Estimated by a model fitted to DFT

According to surrogate r2SCAN+rVV10, P63/mmc NbSe2(0001) on R-3c InBO3(10-14) (remark: this method failed a lab check: work of separation) has a work of separation (WoS) of 0.36 J/m^2.
According to surrogate r2SCAN+rVV10, Pm-3m YPt3(100) on P4/mmm TiAlN2(001) [rock salt (100)] has a work of separation (WoS) of 3.77 J/m^2.
At the surrogate r2SCAN+rVV10 level, ZrTe2(0001) [P-3m1] grown on CoPt(001) [P4/mmm] shows a work of separation (WoS) of 1.38 J/m^2.
According to surrogate r2SCAN+rVV10, V3Sb(110) [Pm-3n] grown on HfIr3(111) [Pm-3m] has a work of separation (WoS) of 5.31 J/m^2.
At the surrogate r2SCAN+rVV10 level, HgIn(10-14) [R-3m] grown on AuSn(10-11) [P6_3/mmc] shows a work of separation (WoS) of 1.43 J/m^2.
According to surrogate r2SCAN+rVV10, GaAs(100) [F-43m] grown on RuAl2(001) [Fddd] has a work of separation (WoS) of 1.71 J/m^2.
According to surrogate r2SCAN+rVV10, P6/mmm LaCu2(10-11) on Fm-3m NbC(100) has a work of separation (WoS) of 2.08 J/m^2.
According to surrogate r2SCAN+rVV10, Ni2Si(101) [Pnma] grown on Bi2Te3(0001) [R-3m] (remark: this method failed a lab check: work of separation) has a work of separation (WoS) of 1.22 J/m^2.